Calculated results with some random noise added

4H-carborundum, N$_\text{C}$–Ti$_\text{Si}$ pair by approximate HSE06 hybrid DFT => pair binding energy (positive means attraction) for N$_\text{C}$[+1] + Ti$_\text{Si}$[0] → (N$_\text{C}$–Ti$_\text{Si}$)[+1] 0.65 eV
o-hafnium dioxide (space group Pca2$_{1}$), Mg$_\text{Hf}$–N$_\text{O}$ pair by approximate HSE06 hybrid DFT (remark: the host may rearrange around Mg_Hf–N_O(0); the host may rearrange around Mg_Hf(0)) => pair binding energy (positive means attraction) for neutral defects 3.2 eV